1. monoclinic Sr3CaHf4O12 (Pm, no. 6): ML-r2SCAN meta-GGA r2SCAN band gap before spin-orbit correction 4.87 eV
2. orthorhombic ScGaS3 (Pna21, no. 33): ML-r2SCAN meta-GGA r2SCAN band gap before spin-orbit correction 2.39 eV
3. monoclinic BaTa4SnS13 (C2/m, no. 12): ML-r2SCAN meta-GGA r2SCAN band gap before spin-orbit correction 0.52 eV
4. monoclinic C7HClRbNO4 (P21/c, no. 14): ML-r2SCAN meta-GGA r2SCAN band gap before spin-orbit correction 1.90 eV
5. triclinic BaSr2Pt3O9 (P1, no. 1): ML-r2SCAN meta-GGA r2SCAN band gap before spin-orbit correction 1.54 eV
6. Li5LuH8 (Cmmm): ML-r2SCAN meta-GGA r2SCAN band gap before spin-orbit correction 3.19 eV
7. monoclinic C4H6O2N2 (Pc, no. 7): ML-r2SCAN meta-GGA r2SCAN band gap before spin-orbit correction 5.48 eV
8. orthorhombic Ag2InSbO6 (Ibca, no. 73): ML-r2SCAN meta-GGA r2SCAN band gap before spin-orbit correction 0.49 eV
9. tetragonal BeGa4HgSe3S3 (P-4m2, no. 115): ML-r2SCAN meta-GGA r2SCAN band gap before spin-orbit correction 1.24 eV
10. tetragonal Sr3As4 (I4/mcm, no. 140): ML-r2SCAN meta-GGA r2SCAN band gap before spin-orbit correction 0.67 eV
11. monoclinic Bi2Sn2Se5 (C2/m, no. 12): ML-r2SCAN meta-GGA r2SCAN band gap before spin-orbit correction 0.25 eV
12. monoclinic Ba4Cd3I8Cl6 (C2/m, no. 12): ML-r2SCAN meta-GGA r2SCAN band gap before spin-orbit correction 2.94 eV